crystal & space group & case & theory & remark & result \\
\hline
K$_6$SrSi$_{10}$W$_2$O$_{28}$ & P$\bar{3}$m1 & - & ML-r2SCAN+U & - & shear elastic modulus 39.2 GPa \\
amorphous ZrO$_2$/Lu$_2$O$_3$-doped HfO$_2$ (6.3 mol% ZrO$_2$ and 4.7 mol% Lu$_2$O$_3$) & - & - & ML-r2SCAN with HSE06's shift & a learned potential made the glass; this method failed a lab check & estimated Tauc gap energy E$_T$ 5.42 eV \\
In0.625Al0.3125Ga0.0625P/GaAs on GaAs(001) & - & - & ML-HSE06 + SOC & this method failed a lab check & valence band offset E$_v$(first layer) − E$_v$(second layer) -0.58 eV \\
La3CuO5 & P63/mmc & at 300 K & ML-r2SCAN+rVV10 & - & lattice contribution to thermal conductivity in the isotopically pure limit 4.2 W/(m·K) \\
CdCsCl$_3$ & Pm$\bar{3}$m & - & ML-DFT (r2SCAN) & - & formation enthalpy -1.82 eV/atom \\
BiNi2Se3 & P-3m1 & (10-10) surface & ML-r2SCAN+rVV10 & - & work function Φ 4.94 eV \\
Bi$_2$In$_6$Co & P$\bar{6}$2m & - & ML-r2SCAN+rVV10 & - & estimated bandgap energy 0.00 eV \\
VMoCrMn & F-43m & - & ML-DFT (r2SCAN) & - & ω$_p$ 3.77 eV \\
Zr5AlP2 & I4/mcm & (321) surface & ML-DFT (r2SCAN) & - & surface energy 1.91 J/m² \\
Cd2SnGeSb2P2 & P21/c & Cd vacancy, in the growth that favours it most & ML-r2SCAN with HSE06 band edges & further charges may be stable & formation energy (E$_F$ = E$_g$/2) 1.41 eV \\
Ga28As6P21N & R3 & - & ML-r2SCANh & - & formation enthalpy -0.50 eV/atom \\
amorphous Si$_{0.55}$Al$_{0.37}$B$_{0.08}$O$_{0.71}$N$_{0.71}$ & - & - & ML-r2SCAN+rVV10 & a learned potential made the glass & density 2.86 g/cm3 \\
Re(0001)/1L GaS & - & - & ML-r2SCAN+rVV10 & - & unrelaxed work of adhesion 1.08 J/m² \\
C$_9$H$_6$DyBr$_3$S$_7$ & P1 & - & ML-hybrid DFT (HSE06) & 4f levels left out & estimated bandgap energy 2.83 eV \\
Cu2MgIn2S5 & Cm & O on S's site, in the growth that favours it most & ML-r2SCAN with HSE06 band edges & further charges may be stable & formation energy (E$_F$ = E$_g$/2) 0.91 eV \\
amorphous GeO$_{1.17}$N$_{0.55}$ & - & - & an ML model of a learned potential & - & density 3.80 g/cm3 \\